Rough figures, taken from calculations and perturbed at random.

Q: What is the approximate r²SCAN+rVV10 with HSE06 band edges conduction offset (film less substrate) for Pn-3m SiC2N4(111) on R-3c AlF3(0001)? A: 0.70 eV.
This section concerns H migration by the interstitial mechanism in Si3N4 (P63/m, β-phase, charge +1), whose migration barrier (along [0 0 1]) in approximate DFT-HSE06 is 1.3 eV.
This section concerns a Ti5Si4(101) (P41212)/boron phosphide (110) (F-43m) stack (remark: this method failed a lab check: work of separation), whose work of separation in approximate r²SCAN+rVV10 is about 2.60 J/m².
If you need the transition level above valence band (-2/-4) for a Si–vacancy defect pair (Si_Ge–V_Ge) in alpha-quartz germanium dioxide (#152) (remark: the host may rearrange around Si_Ge–v_Ge(-2); Si_Ge–v_Ge(-4) may not be converged; Si_Ge–v_Ge can rearrange into a lower defect), approximate PBE0 gives 5.53 eV.
Density functional theory with approximate r²SCAN+rVV10 with HSE06 band edges puts the electron barrier from the lower sheet into the upper for the Bi2Te2Se/gallium(II) sulfide vdW heterojunction at -1.17 eV.
Here the segregation energy (from the interior of GaN) for a substitutional B impurity (Al or Ga site) at the Al0.25Ga0.75N/GaN(0001) interface (0.71×10¹⁴ per cm²) is given by approximate DFT-r2SCAN as about 0.04 eV.
Within approximate DFT-r2SCAN, the segregation energy per defect for a Σ17(530) grain boundary in Cu, second form, with S for its roomy atom comes to about -1.95 eV.
In the approximate PBE0 description of Al on B's site next to Al on B's site in h-BN (P63/mmc) (remark: Al_B–Al_B(-1) has rearranged away from the named sites), the binding energy (positive if they attract) (Al_B(-1) + Al_B(0) → Al_B–Al_B(-1)) is 1.4 eV.
The migration barrier (in all three dimensions) for diffusion of the In_Ge-V_Ge complex in diamond-cubic germanium (#227, q = -1) (remark: At the lowest form or the saddle a carrier is only weakly bound, and spreads over much of the supercell), according to approximate DFT-HSE06, is 1.5 eV.
The transition level above valence band (-1/-2) obtained with approximate PBE0 for W on Hf's site next to interstitial O in HfZrO4 (Pc, an ordered alloy) is 4.83 eV.
For a N–N defect pair (N_O–N_O) in monoclinic hafnium oxide, the transition level above valence band (+2/+1) at the approximate DFT-r2SCAN level of theory is about 1.92 eV.
Q: What is the approximate r²SCAN (Ansatz, unrelaxed) segregation energy from the bulk for the indium atom replacing silicon at film site 10, with 4 titanium and 3 silicon neighbours, in wide sample 10 of an amorphous Ti0.50Si0.50 contact to silicon? A: -1.3 eV.
The electron barrier from the first layer into the second obtained with approximate HSE06 with spin–orbit coupling for Si0.96875Ge0.03125/Si0.78125Ge0.21875 on Si(001) is about 0.00 eV.
